The numbers that follow are not calculations or measurements: all are machine-learned estimates of what the specified method would give. Some random noise has been added.

In the ML-predicted HSE06 description of the W_i defect bound to a complex of one vacancy and three Sb on adjoining lattice sites in germanium, the sequential binding energy (energy with which the preformed neutral cluster holds one further neutral interstitial) is about 2.05 eV.
[ML-predicted HSE06] The pair stabilization energy (energy saved by combining two neutral defects into a neutral complex) for a single Ba atom replacing Ge directly beside the P-on-Ge substitution in SiGe (F-43m) is 1.5 eV.
Entry for a vacancy whose nearest neighbours include three In and one P in Si: ML-predicted HSE06 cluster binding energy (isolated neutral vacancy and dopants minus the neutral cluster) = 6.3 eV.
Density functional theory with ML-predicted HSE06 puts the incremental interstitial binding energy for germanium containing a single N interstitial attached to a vacancy with three Ga on neighbouring lattice sites (remark: all defects neutral) at 4.65 eV.
At the ML-predicted HSE06 level, the stepwise interstitial binding energy for Al at an interstitial site trapped by the Ga2V complex in Ge (Fd-3m) (remark: all defects neutral) is about 4.7 eV.
We report the ML-predicted HSE06 incremental interstitial binding energy for the complex formed when the Mn_i defect joins the B4V cluster in Si (remark: all defects neutral) as 1.98 eV.
Using ML-predicted HSE06, we find that the interstitial detachment energy (cost of moving the added interstitial far from the cluster, all species neutral) for Ge (Fd-3m) containing a single Pd interstitial attached to a vacant site bordered by four Te in substitutional positions is 0.8 eV.
Density functional theory with ML-predicted HSE06 puts the interstitial trapping energy (energy before capture minus energy after, neutral charge states throughout) for a single N interstitial attached to the In2V complex in Si at 3.8 eV.
For a system consisting of a defect pair in germanium with a single Al interstitial next to the Ag interstitial (remark: all defects neutral), the ML-predicted HSE06 defect-defect binding energy is about 1.0 eV.
What does ML-predicted HSE06 give for the defect-pair binding energy of a complex of the Ru_Ge substitutional defect and one B atom in an interstitial position at nearest-neighbour separation in SiGe, ordered as zinc blende (the real alloy is random) (remark: all defects neutral)? about 2.3 eV.
